Estimates for ideal, clean interfaces

ML-estimated r2SCAN+rVV10 run on CuGaSe2(101) [I-42d] on a KI(110) [Fm-3m] substrate finished: work of separation = 0.33 J/m²
ML-estimated r2SCAN+rVV10 run on MnAs(10-10) [P63/mmc] on a KNbO3(100) [Amm2] substrate (remark: this method failed a lab check: work of separation) finished: work of separation = 0.42 J/m²
ML-estimated r2SCAN+rVV10 run on Pd3Sn(111) [Pm-3m] on a La4Ti3O12(0001) [R-3] substrate (remark: this method failed a lab check: work of separation) finished: work of separation = 1.01 J/m²
ML-estimated r2SCAN+rVV10 run on Cu(001) bonded to CaF2(110) (fluorite structure) (remark: this method failed a lab check: a work of adhesion's change between two substrates) finished: work of separation = 0.53 J/m²
ML-estimated r2SCAN+rVV10 run on HfN(100) [Fm-3m] on an IrF3(10-11) [R-3c] substrate (remark: this method failed a lab check: work of separation) finished: work of separation = 4.04 J/m²
ML-estimated r2SCAN+rVV10 run on V6Si5(011) [Ibam] on an YRh2(110) [Fd-3m] substrate finished: work of separation = 4.24 J/m²
ML-estimated r2SCAN+rVV10 run on Os(10-10) [P63/mmc] on a NaScO2(0001) [R-3m] substrate (remark: this method failed a lab check: work of separation) finished: work of separation = 0.78 J/m²
ML-estimated r2SCAN+rVV10 run on P-6m2 MoP(10-10) on P63/mmc Tc(0001) finished: work of separation = 4.48 J/m²
ML-estimated r2SCAN+rVV10 run on Fe(100) [Im-3m] on a RhSi(110) [P213] substrate finished: work of separation = 3.78 J/m²
ML-estimated r2SCAN+rVV10 run on NbRh3(111) [Pm-3m] on a TaTe2(20-1) [C2/m] substrate finished: work of separation = 1.84 J/m²
ML-estimated r2SCAN+rVV10 run on Ba2CaWO6(101) [I4/m] on a RbErO2(0001) [R-3m] substrate finished: work of separation = 0.93 J/m²
ML-estimated r2SCAN+rVV10 run on Pm-3m TiRu(110) on Pnma LaAsTe(001) (remark: this method failed a lab check: work of separation) finished: work of separation = 2.15 J/m²